These calculated values have been blurred a little, so none is exact.

In the case of a Cr (110) contact to GeS monolayer (remark: the sheet didn't stay whole; this method failed a lab check: a barrier's change between two contacts, against spectra), the Ec − EF at the interface from approximate r2SCAN+rVV10 with HSE06 band edges is about 1.1 eV.
Approximate HSE06 puts the migration barrier in the (0 0 1) plane for interstitial iron (Fe_i) diffusion in bulk 2H-WS2 (q=0, unpaired electrons: 2) at 0.37 eV.
Property: hole barrier from K2SO4 into AlAs; system: an orthorhombic K2SO4 (100)/cubic AlAs (110) stack; approximate r2SCAN+rVV10 with HSE06 band edges value: -2.29 eV.
According to approximate r2SCAN+rVV10 with HSE06 band edges, the hole barrier from Cu2CdGeTe4 into AgInS2 for a stannite-type Cu2CdGeTe4 (001)/tetragonal AgInS2 (101) stack equals about 1.0 eV.
When tungsten containing dissolved germanium at 400 kelvin is treated with approximate r2SCAN, the ΔE_seg (deepest site) is -1.7 eV.
Going by approximate r2SCAN+rVV10 with HSE06 band edges, the electron barrier from MnF2 into MgAl2O4 for Fd-3m MgAl2O4(110) on P42/mnm MnF2(100) should be 2.26 eV.
With the approximate r2SCAN+rVV10 with HSE06 band edges functional, the electron barrier from SrS into KLaO2 for a rhombohedral KLaO2 (10-14)/cubic SrS (100) stack works out to about 1.12 eV.
The approximate r2SCAN+rVV10 with HSE06 band edges data give the electron barrier from ErNiSb into GaAs for a cubic GaAs (110)/cubic ErNiSb (110) stack (remark: 4f levels left out) as 0.2 eV.
We consider Cl as an interstitial at the interface of Ge on Si(110) (1.59×10¹⁴ per cm²) (remark: another sort of site lies lower), for which the approximate r2SCAN E_seg (from bulk Ge) is 0.01 eV.
Q: What is the approximate dielectric-dependent hybrid+SOC hole barrier from β-Al0.75Ga1.25O3 into β-Al1.5In0.5O3 for β-(AlxGa1−x)2O3 (x = 0.375)/β-(AlxIn1−x)2O3 (x = 0.75), coherently strained to (010)-oriented β-Ga2O3 (remark: this method failed a lab check: barrier for holes)? A: about 0.43 eV.
If approximate r2SCAN is used for the Sc-for-Al or Sc-for-In substitution at the heterointerface of In0.5Al0.5As on (001)-oriented InP (2D concentration of 0.72×10¹⁴ atoms per cm²), the resulting energy to transfer the dopant from the InP interior to the interface is 0.0 eV.
In the case of 1L-WSSe/1L-PtSSe, the electron barrier from PtSSe into WSSe from approximate r2SCAN+rVV10 with HSE06 band edges is 0.78 eV.
The approximate HSE06 functional places the metastable transition level ε(−2/−3) measured down from the CBM for a defect pair of copper at an interstitial site and strontium on the hafnium site in monoclinic HfO2 (#14) (remark: the host may rearrange around Sr_Hf–Cu_i(-3)) at about 0.6 eV.
Going by approximate HSE06, the binding energy for neutral defects (energy cost of separating the pair) for a defect pair of sulfur on the phosphorus site and beryllium on the indium site in InP should be about 1.4 eV.
If approximate r2SCAN is used for a (11-22) GB in ruthenium decorated with O in void 1 and missing both its loosely packed and its tightly packed Ru atom, the resulting segregation energy per defect is -1.54 eV.
